Estimates, from a fitted model

For each compound: ML-estimated Debye temperature Θ_D [kelvins]; ML-estimated linear thermal expansion coefficient [10⁻⁶ K⁻¹]; ML-estimated rigidity modulus [GPa]
CoIn₅Nb 230 15.1 43.5
Sc₀.₁₆F₀.₈₄V₂Ni₂₀ 440 12.1 82
Bi₂Ca₃S₆ 260 14.4 27.0
AlPd₃Sb 230 13.2 40.7
C₃FI₃ORb₆Sn 140 30.8 7.9
P63/mmc Hg3Br 85 33.9 7.2
WB₃.₉Si₀.₃ 750 4.9 218
BaCa₂Sb₂ 210 14.5 18.7